Within an ML model of the study of adsorption in HSE06+D4 (starting from r²SCAN's structures), the (100) surface of Cd3In16Sn3Te6P18 [I-4] is found to have an energy of adsorption of CO from the D4-corrected HSE06 hybrid functional of -0.53 eV.

Within ML-DFT (r2SCAN), La2CoAgC [P-3] is found to have a ΔHf of -0.23 eV/atom.

Within ML-DFT (r2SCAN), VRh in contact with GaSb(110) is found to have an interfacial energy of 0.29 J/m2.

Within ML-DFT (r2SCAN), ordered AlVZn0.25Cd0.75O5 [P1] is found to have a mh* of 8.0 mₑ.

Ca43Ti57 glass was studied in ML-DFT (r2SCAN) (remark: a learned potential made the glass), where its energy of formation equals 0.26 eV/atom.

Within an ML model of the study of adsorption in HSE06+D4 (starting from r²SCAN's structures), the (122) surface of Ti3WNb2B4 [Amm2] is found to have an adsorption energy of hydrogen from HSE06 with the D4 dispersion correction of -1.44 eV.

Y5ZrSc3Ag2Sb5 [Cmmm] was studied in ML-r²SCAN+rVV10, where its ωp equals 2.15 eV.

Nb2O5-doped GeO2 glass (18.3 mol% Nb2O5) was studied in ML-r²SCAN+rVV10 (remark: a learned potential made the glass), where its Young's modulus of elasticity equals 49.5 GPa.

Within ML-r²SCAN+rVV10, SiO2-B2O3-Na2O glass (16 mol% B2O3 and 12.2 mol% Na2O, balance SiO2) (remark: a learned potential made the glass) is found to have a density of 2.20 g/cm^3.

Within ML-DFT (r2SCAN), the (110) intermetallic Fe3Ag3Ga2 surface [P4/mmm] is found to have a specific surface energy of 1.23 J/m2.

Within ML-DFT (r2SCAN), intermetallic MnPd2Cu3 [Fddd] is found to have a predicted Eg of 0.00 eV.

Within ML-DFT (r2SCAN), crystalline Ni3Mo on amorphous HfO2 with 4.5 O/nm² between them (remark: a learned potential made the glass; this method failed a lab check) is found to have an eWF of 4.86 eV.

Within ML-r²SCAN+rVV10 with HSE06 band edges, orthorhombic LaLuO3(001)/cubic SrTiO3(110) is found to have a valence band offset ΔEv (positive if lower in SrTiO3) of 0.14 eV.

BaZnPtTe3 (barium zinc platinum telluride) [Pmc2_1] was studied in ML-DFT (r2SCAN), where its mh* equals 0.76 mₑ.

Ge5S43Se52 glass was studied in ML-r²SCAN with HSE06's shift (remark: a learned potential made the glass; this method failed a lab check), where its predicted Tauc gap equals 1.84 eV.

I4/mmm Na3PaF8(110) on P-4m2 InGaSb2(100) [zincblende (110)] was studied in ML-r²SCAN+rVV10 with HSE06 band edges, where its valence band offset ΔEv (positive if lower in InGaSb2) equals -5.83 eV.

NaAlGaAs2H8F9 [C2/c] was studied in ML-DFT (r2SCAN), where its CBM effective mass equals 1.17 mₑ.

Ta2O5-Al2O3-SiO2 glass (35.4 mol% Ta2O5 and 22 mol% Al2O3, balance SiO2) was studied in ML-DFT (r2SCAN) (remark: a learned potential made the glass), where its ΔEf equals -2.97 eV/atom.

The (011) facet of Pt5Ge (platinum germanide) [C2/m] was studied in ML-DFT (r2SCAN), where its electron work function equals 5.30 eV.

Within ML-r²SCAN+rVV10, 2L-MnPS3 (remark: this method failed a lab check) is found to have a work of separation of 0.247 J/m2.

Within ML-r²SCAN with hybrid band edges, the interface between a-Si0.7Y0.3O1.35N0.34 and 4H-SiC (remark: a learned potential made the glass; this method failed a lab check) is found to have a conduction band discontinuity (Si0.7Y0.3O1.35N0.34 relative to 4H-SiC) of 1.86 eV.

Re in contact with a-SiO2 was studied in ML-DFT (r2SCAN) (remark: a learned potential made the glass), where its work of adhesion Wad for rigid separation equals 1.35 J/m2.

Within ML-hybrid DFT (HSE06), Mn13SiSb6As4 [Pmm2] is found to have a predicted Eg of 0.00 eV.

AuCu3 in contact with AlGaAs2(001) was studied in ML-r²SCAN with HSE06 band edges (remark: this method failed a lab check), where its electron Schottky barrier equals 1.00 eV.